Formula  Symmetry  Case  Method  Remark  Result
YW2P2 (101) surface  I4/mmm  -  ML-r2SCAN  -  work function 4.62 eV
C9H10BF4NO2  P-1  -  ML-r²SCAN and r²SCAN+rVV10  -  electronic permittivity 2.60
Pm2Ti4In2Tc2Au5 (101) surface  P-42m  -  ML-r2SCAN  -  adsorption energy of CH3 by r2SCAN -0.10 eV
amorphous SiMgON (30.5 at.% Si, 10.7 at.% Mg, 32.9 at.% O and 25.9 at.% N)  -  -  ML-r2SCAN  a learned potential made the glass  static dielectric constant 7.7
NaHf2S4 (001) surface  Pnma  -  ML-r2SCAN  -  surface energy 0.53 J/m²
Ga(010)/BiOCl(001)  -  -  ML-r²SCAN+rVV10 with HSE06 band edges  -  electron barrier 0.15 eV
Sr4Se3S  Pmn21  300 K  ML-r²SCAN+rVV10  -  isotopically pure lattice thermal conductivity 5.1 W/(m K)
Mg2PdTe2  I-42d  -  ML-r2SCAN  -  static permittivity 15.7
calcium orthosilicate (111) surface  Pbam  -  ML-r2SCAN  -  surface energy 0.76 J/m²
Na24Dy7AsBr48  P-1  -  ML-r²SCAN+rVV10  -  shear modulus 10.5 GPa
β-Ga2O3/β-Al0.25In0.5Ga1.25O3 heterojunction (substrate: β-AlIn0.25Ga0.75O3(−201))  -  -  an ML model of a dielectric-dependent hybrid + SOC  this method failed a lab check  electron barrier from the first layer into the second -0.04 eV
NaBaAuH3  P63/mmc  -  ML-r2SCAN  -  electronic permittivity 5.52
amorphous Si-Zr-O (cation ratio Si:Zr = 80:20)  -  -  ML-r²SCAN with HSE06's shift  a learned potential made the glass; this method failed a lab check  predicted Tauc gap 6.03 eV
Ti5Ge4  P41212  -  ML-r2SCAN  -  energy of formation -0.73 eV per atom
monolayer MoSe2 on Ag(110)  -  -  ML-r²SCAN+rVV10 with HSE06 band edges  this method failed a lab check  electron barrier 0.44 eV
indium monoarsenide (111) surface  Pa-3  -  an ML model of the study of adsorption in HSE06+D4 (starting from r²SCAN's structures)  -  adsorption energy of Cl by HSE06+D4 -0.64 eV
Ba3In4Ga2As6  P2/m  -  ML-r2SCAN  -  predicted band gap 0.37 eV
Co9NiBi2As2P3  R3m  -  ML-rev-vdW-DF2  -  energy of formation -0.32 eV per atom
Zr2BeBN  R-3m  -  ML-r2SCAN  -  mean linear thermal expansion at 300 K 6.0 ppm/K
ErSiH  Cmcm  -  ML-PBEsol  -  bulk modulus 96 GPa
amorphous aluminum titanium silicon oxide (Ti/(Al+Ti+Si) = 0.23, Si/(Al+Ti+Si) = 0.11)  -  -  ML-r²SCAN with HSE06's shift  a learned potential made the glass; this method failed a lab check  predicted Tauc gap 4.39 eV
AlP0.875Sb0.125/Si0.40625Ge0.59375 on Si(001)  -  -  ML-HSE06 + SOC  this method failed a lab check  hole barrier from the first layer into the second -0.84 eV
GaSe monolayer in contact with NiSi2(110)  -  -  ML-r²SCAN+rVV10 with HSE06 band edges  this method failed a lab check  electron barrier 1.31 eV
rhombohedral KNdTe2(10-14) covered by cubic YPt2(110)  -  -  ML-r²SCAN+rVV10 with HSE06 band edges  this method failed a lab check; 4f levels left out  electron barrier 0.52 eV
Mg2HgS3  Fdd2  Eu_Hg  ML-r²SCAN with HSE06 band edges  further charges may be stable  transition level above valence band (+1/0) 0.99 eV
CuGeAsSe  Pca21  -  ML-r2SCAN  -  energy of formation -0.18 eV per atom
amorphous SiHfON (21.3 at.% Si, 15.5 at.% Hf, 42.3 at.% O and 20.9 at.% N)  -  -  ML-r²SCAN with HSE06's shift  a learned potential made the glass; this method failed a lab check  predicted Tauc gap 4.29 eV
ZnBe3Se4 (120) surface  Pmn21  -  ML-r2SCAN  -  ionization potential 6.18 eV
ZrN/Cd2SeTe(110) Schottky junction  -  -  ML-r2SCAN  -  interface energy 1.09 J/m²
Zn3Al2O6 (011) surface  P21/m  from the bulk band edges  ML-HSE06  -  ionization potential 7.48 eV
ZrAu2In5  I4/mmm  -  ML-r2SCAN  -  predicted band gap 0.00 eV
Ce6Mg23P (100) surface  Fm-3m  -  an ML model of the study of adsorption in HSE06 (starting from r²SCAN's structures)  -  adsorption energy of H by HSE06 -0.70 eV